Surrogate-model predictions

| formula | case | functional | binding energy for B_Hf(-1) + S_O(+6) → B_Hf–S_O(+5) [eV] |
|---|---|---|---|
| monoclinic HfO2 | complex of a B_Hf substitution and substitutional S on the O sublattice | ML-predicted HSE06 | 5.04 |